Neural-network predictions for real and hypothetical materials

Compound & Space group & Functional & Remark & Amorphous limit of the lattice thermal conductivity [W/(m·K)] \\
\hline
Au2Cu5In2RaTe8 & P1, No. 1 & ML-r2SCAN+rVV10 & probably metallic, and in good metals electrons carry most of the heat & 0.359 \\
AsGaPbS & R3m, No. 160 & ML-r2SCAN & - & 0.433 \\
CdCoFe4O8 & R3m, No. 160 & ML-r2SCAN+U & - & 1.51 \\
Co4OsSc & F-43m, No. 216 & ML-r2SCAN & probably metallic, and in good metals electrons carry most of the heat & 1.09 \\